Crystal, Symmetry, Case, Functional, Remark, Result
La3PtO (lanthanum platinum oxide), Cmcm, (011) slab, ML-r2SCAN+rVV10, -, surface energy 0.96 J/m2
amorphous CoNbTiB (atomic ratio Co:Nb:Ti:B = 53:8:6:33), -, -, ML-DFT-r2SCAN, a learned potential made the glass, density 7.70 g/cm³
Sc6MnFe4Si4C4, Cm, -, ML-DFT-r2SCAN, -, shear modulus 88 GPa
crystalline Sc3Ag/a-ZrO2 gate stack, -, -, ML-DFT-r2SCAN, a learned potential made the glass, unrelaxed work of separation 4.85 J/m²
Zn(0001) in contact with FeSi-type RhSi(001), -, -, ML-r2SCAN+rVV10, this method failed a lab check, work of separation 1.77 J/m²
intermetallic In14SnBi, P4/mmm, -, ML-DFT-r2SCAN, -, energy of formation 0.04 eV/atom
intermetallic Ni5La3, P4/mmm, -, ML-DFT-PBEsol, -, phonon-limited resistivity at 300 K 57 μΩ cm
"amorphous Sc–Ta–O (32.6 at.% Sc, 5.3 at.% Ta and 62.1 at.% O)", -, -, ML-DFT-r2SCAN, a learned potential made the glass, static dielectric constant 21.2